Estimates for ideal, clean interfaces

* Fm-3m Cu(111) on I4/mcm KN3(100): ML-predicted r2SCAN+rVV10 (remark: this method failed a lab check: work of separation) work of separation 0.6 J/m²
* film of cubic Pd3Sn(110) on orthorhombic LaInO3(110): ML-predicted r2SCAN+rVV10 (remark: this method failed a lab check: work of separation) work of separation 1.3 J/m²
* film of body-centered tetragonal In(110) on antifluorite Na2Te(110): ML-predicted r2SCAN+rVV10 (remark: this method failed a lab check: work of separation) work of separation 0.4 J/m²
* film of cubic ZrC(100) on tetragonal HfH2(101): ML-predicted r2SCAN+rVV10 work of separation 2.2 J/m²
* film of cubic PbTiO3(100) on orthorhombic InGaN2(010) [wurtzite (10-10)]: ML-predicted r2SCAN+rVV10 work of separation 1.5 J/m²
* film of cubic Ba3SnO(100) on cubic Ca(100): ML-predicted r2SCAN+rVV10 work of separation 1.2 J/m²
* Fm-3m Cu(111) on Pm-3m Cu3Au(110): ML-predicted r2SCAN+rVV10 work of separation 3.1 J/m²
* TiN(001) in contact with Bi2O3(010) (bismite structure): ML-predicted r2SCAN+rVV10 (remark: this method failed a lab check: a work of adhesion's change between two substrates) work of separation 0.8 J/m²
* film of L10 NbIr(101) on tetragonal Ag2BaGeS4(001): ML-predicted r2SCAN+rVV10 (remark: this method failed a lab check: work of separation) work of separation 2 J/m²
* Fm-3m VN(100) on Fm-3m CrN(100): ML-predicted r2SCAN+rVV10 (remark: this method failed a lab check: work of separation) work of separation 3.9 J/m²
* AgMg(110) in contact with LaAlO3(10−14) (rhombohedral perovskite structure): ML-predicted r2SCAN+rVV10 (remark: this method failed a lab check: a work of adhesion's change between two substrates) work of separation 1.3 J/m²
* R-3c LaCuO3(11-20) on Cmcm BaPd(010): ML-predicted r2SCAN+rVV10 work of separation 2.1 J/m²
* R-3m Ca2PI(10-14) on Fd-3m ZnRh2O4(100): ML-predicted r2SCAN+rVV10 work of separation 2.2 J/m²
* film of α-W(100) on orthorhombic Ag3Sn(100): ML-predicted r2SCAN+rVV10 work of separation 3.2 J/m²
* Pb(001) in contact with Li2CO3(001) (zabuyelite structure): ML-predicted r2SCAN+rVV10 (remark: this method failed a lab check: a work of adhesion's change between two substrates) work of separation 0.3 J/m²
* film of cubic YB6(110) on tetragonal Ba2ZrO4(001): ML-predicted r2SCAN+rVV10 (remark: this method failed a lab check: work of separation) work of separation 1.3 J/m²